Machine-learning estimates for real and hypothetical materials (not simulated directly).

## VSi₂/InGaP₂(110) Schottky junction
ML-r2SCAN results
interface energy: 1.54 J/m²